Learned estimates of DFT results for real and hypothetical materials (not first-principles results):

| formula | space group | functional | remark | result |
|---|---|---|---|---|
| triclinic Hf2Sc3TiSb5P | P-1 | ML-r²SCAN | - | bulk elastic modulus 87 GPa |
| amorphous Al2O3-SiO2-Y2O3 (molar ratio 90.4:7.7:1.9) | - | ML-r2SCAN with HSE06's shift | a learned potential made the glass; this method failed a lab check | estimated E_Tauc 5.67 eV |
| LiScI4 | I-4 | ML-r2SCAN+rVV10 | - | hole effective mass 2.17 m_e |
| BaMgAsBr | P4/nmm | ML-HSE | - | ε_inf 5.43 |